Machine-learning estimates, not calculations

Q: What does estimated r2SCAN+rVV10 give for the V3S(101)/Th(100) interface?
A: The separation work is 2.76 J/m^2.

Q: What does estimated r2SCAN+rVV10 give for the ZrC(100)/NbSi2(10-11) interface?
A: The separation work is 2.55 J/m^2.

Task: estimate the estimated r2SCAN+rVV10 result for Pnma PtSi(100) on I-42d CuBSe2(101) (remark: this method failed a lab check: work of separation).
Answer: separation work 1.58 J/m^2

Q: What does estimated r2SCAN+rVV10 give for P63/mmc Re(10-10) on Fm-3m SrO(100) (remark: this method failed a lab check: work of separation)?
A: The separation work is 1.15 J/m^2.

Task: estimate the estimated r2SCAN+rVV10 result for the Rh2P(110)/Re(0001) interface.
Answer: separation work 4.18 J/m^2

Task: estimate the estimated r2SCAN+rVV10 result for the Zn(0001)–Ca-terminated CaZrO3(010) interface (remark: this method failed a lab check: a work of adhesion's change between two substrates).
Answer: ideal work of separation (W_sep) 0.85 J/m^2

Task: estimate the estimated r2SCAN+rVV10 result for the Cu3Ge(001)/ErAs(100) interface.
Answer: separation work 1.71 J/m^2

Q: What does estimated r2SCAN+rVV10 give for the HfSe2(0001)/Li2O(111) interface?
A: The separation work is 0.38 J/m^2.

Task: estimate the estimated r2SCAN+rVV10 result for the HfW2(111)/NbB2(0001) interface.
Answer: separation work 7.44 J/m^2

Task: estimate the estimated r2SCAN+rVV10 result for Pnma MoO3(100) on Fm-3m SrF2(111).
Answer: separation work 0.25 J/m^2

Task: estimate the estimated r2SCAN+rVV10 result for C2/m TaSb2(10-1) on P4/mmm TaRu(101).
Answer: separation work 2.43 J/m^2

Task: estimate the estimated r2SCAN+rVV10 result for the Zn(0001)/rhombohedral LaAlO3(0001) interface (remark: this method failed a lab check: work of separation).
Answer: separation work 0.71 J/m^2

Task: estimate the estimated r2SCAN+rVV10 result for the Ti2AlC(0001)/Sr4As2O(001) interface (remark: this method failed a lab check: work of separation).
Answer: separation work 1.35 J/m^2

Task: estimate the estimated r2SCAN+rVV10 result for the Ni3Sn4(001)/DyH2(110) interface.
Answer: separation work 1.58 J/m^2

Q: What does estimated r2SCAN+rVV10 give for the TiSi2(001) [Fddd]/CaCd2Sb2(0001) interface (remark: this method failed a lab check: work of separation)?
A: The separation work is 1.51 J/m^2.

Q: What does estimated r2SCAN+rVV10 give for the CuFeO2(01-12)/KI(110) interface?
A: The separation work is 0.38 J/m^2.